Properties predicted by machine learning for known or invented materials:

ML-r²SCAN+rVV10 run on Cs₃As₃PtPb₃O₁₄ [I4₁/amd, tetragonal] finished: κL (avg., isotopically pure, 300 K, r2SCAN-BTE) = 0.71 W/(m K)